Machine-learning estimates, not calculations

compound & space group & case & functional & remark & result \\
\hline
4H-SiC & - & extra, interstitial nitrogen atom beside boron on the silicon site & ML-predicted HSE06 & shallow levels aren't counted & thermodynamic charge transition level (+1/0) from the valence band 0.85 eV \\
monoclinic HfO2 & - & one B atom in place of a host Hf atom adjacent to Mo occupying one Hf site & surrogate HSE06 & shallow levels aren't counted & (+3/+2) level measured from the valence band maximum 0.23 eV \\
β-Ga2O3 & - & single Cl atom replacing O immediately neighbouring Li occupying one Ga site & ML-predicted HSE06 & shallow levels aren't counted & E(+1/0) − E_VBM 1.15 eV \\
rutile TiO2 & - & Mg on Ti's site next to Si on O's site & ML-predicted HSE06 & shallow levels aren't counted & (+2/0) level measured from the valence band maximum 2.7 eV \\
alpha-Al2O3 & R-3c & K on Al's site next to N on O's site & estimated HSE06 & shallow levels aren't counted & transition level above valence band (+4/+3) 0.51 eV \\
diamond-cubic Ge & - & Na atom at an interstitial site beside Te at a Ge site & ML-estimated HSE06 & shallow levels aren't counted & ε(+3/+1) − E_V 0.41 eV \\
bulk 2H-WS2 & - & boron substituting for tungsten next to a hydrogen interstitial & ML-estimated HSE06 & shallow levels aren't counted & (-1/-2) level measured from the valence band maximum 0.67 eV \\
rhombohedral LaAlO3 & R-3c & Ti_Al substitutional defect as a nearest neighbour of interstitial Cl & ML-HSE06 & shallow levels aren't counted & +3/+2 level relative to the VBM 0.15 eV \\